compound & symmetry & functional & result \\
\hline
Tl₂W₄O₁₃ & C2/m & ML-r2SCAN+U & bulk modulus 69 GPa \\
Rb₃CeAc₂S₆ & C2/m & ML-r2SCAN & mean lattice thermal conductivity with one isotope of each element at 300 K by the Boltzmann equation in r2SCAN 2.3 W/(m K) \\
RbHS₂O₇ & P-1 & ML-r2SCAN & electronic permittivity 2.2 \\
SrCaBe2Sn2 & P63/mmc & ML-r2SCAN & phonon-limited resistivity at 300 K 48 μΩ cm \\